At the ML-r2SCAN level, the (1 1 0) ScTi$_{3}$Mn$_{8}$ surface (Cm, no. 8) shows an electron work function of 3.74 eV.
According to ML-r2SCAN, the (1 0 0) Nb$_{3}$Rh$_{7}$ surface (C2/m, no. 12) has an electron work function of 4.25 eV.
According to ML-r2SCAN+rVV10, the (3 1 -2) In$_{3}$Se$_{4}$ surface (C2/m, no. 12) has an electron work function of 4.74 eV.
According to ML-r2SCAN, the (01-12) Li$_{3}$Cd$_{2}$F$_{4}$ surface (P-3m1, no. 164) has an electron work function of 3.39 eV.